Estimates, from a fitted model

# ML-estimated band gap [eV]; ML-estimated characteristic Debye temperature [kelvins]
Bi2Te2.08S0.92: 0.26, 170
Sr(ScTe₂)₂: 1.02, 210
MgSc₂O₄: 5.87, 680
rhombohedral Sr₂SO (R-3m, no. 166): 4.15, 330
Zn₂MnSe₃: 2.87, 240
H₂.₈Na₁.₂NReO: 3.24, 270
tetragonal AlZnTeF (P4/nmm, no. 129): 2.01, 220
SrK₄(GaO₃)₂: 4.20, 330
Sn₀.₉₉Cd₀.₀₁O₂: 3.81, 550
Ti₃O₃N₁.₈P₀.₂: 1.60, 640
Cd₃In₄S₉: 2.48, 220
Ba₃In₂SO₅: 2.73, 290
YErO₃: 5.80, 450
Rb₂Ge₀.₂Sn₀.₈Br₃Cl₃: 2.95, 140
Sr₃CeSb₂Se₈: 1.08, 210
InAs₀.₀₈P₀.₉₂: 1.27, 300
tetragonal Cu₁.₈₅Zn₀.₃₃Mg₀.₃₃Cd₀.₄₄SnS₄.₁ (I-4, no. 82): 1.41, 290
Sr₂MoO₅: 3.51, 370
Sb₄Te₁₁MnGe₃: 0.44, 180
Sr₂Fe₀.₀₆Ga₀.₉₄NbO₆: 3.07, 460
Ca₃Cu₂Ir₂S₂O₅: 1.07, 310
Mo₂Na₆SeO₆: 2.58, 330
Ag₃AsO₃: 2.48, 180
SnZr₀.₄Ti₀.₆Se₃: 0.72, 200